Estimates for ideal, clean interfaces

Formula & Theory & Work per unit area to separate the interface into two free surfaces [J/m^2] \\
\hline
orthorhombic VB(001) with a cubic ScAl₃(110) overlayer & surrogate r2SCAN+rVV10 & 3.8 \\